formula & symmetry & system & theory & result \\
\hline
VP$_2$O$_7$ & Pbca & temp. 300 K & ML-r2SCAN+U & isotope-pure lattice thermal conductivity (LTC) 4.0 W/m·K \\
Y$_2$VO$_4$(AsO$_4$) & I-4m2 & temperature: 300 & ML-r2SCAN & κ$_L$ (avg., isotopically pure, 300 K, r2SCAN-BTE) 9.1 W/m·K \\
Sr$_2$NH (strontium nitride hydride) & R-3m & temp. 300 K & ML-r2SCAN & isotope-pure lattice thermal conductivity (LTC) 6.2 W/m·K \\
W$_3$Te$_4$Se$_2$ & C2/c & temperature: 300 & ML-r2SCAN+rVV10 & κ$_L$ (avg., isotopically pure, 300 K, r2SCAN-BTE) 18.6 W/m·K \\
CaB$_2$O$_4$ (calcium metaborate) & P2$_1$/c & temp. 300 K & ML-r2SCAN & isotope-pure lattice thermal conductivity (LTC) 6.8 W/m·K \\
Bi$_3$NbO$_5$Cl$_4$ & P2$_1$/m & - & ML-r2SCAN & κ$_L$ (avg., isotopically pure, 300 K, r2SCAN-BTE) 1.88 W/m·K \\
C6H6BClO2 & P21/c & at 300 K & ML-r2SCAN+U & isotope-pure lattice thermal conductivity (LTC) 1.30 W/m·K \\
Ag$_2$ZrTe$_2$S & C2/m & temp. 300 K & ML-r2SCAN & isotope-pure lattice thermal conductivity (LTC) 0.92 W/m·K \\
SrAs$_2$O$_6$ & C2/c & - & ML-r2SCAN & κ$_L$ (avg., isotopically pure, 300 K, r2SCAN-BTE) 2.79 W/m·K \\
ErY$_2$CuO$_6$ & P-1 & temp. 300 K & ML-r2SCAN & isotope-pure lattice thermal conductivity (LTC) 6.5 W/m·K \\
LiZnGaAs$_2$ & I2$_1$2$_1$2$_1$ & temperature: 300 & ML-r2SCAN+rVV10 & κ$_L$ (avg., isotopically pure, 300 K, r2SCAN-BTE) 6.9 W/m·K \\
BaGa$_{12}$Fe$_4$Cu$_4$O$_{27}$ & Cm & temp. 300 K & ML-r2SCAN+U & isotope-pure lattice thermal conductivity (LTC) 4.9 W/m·K \\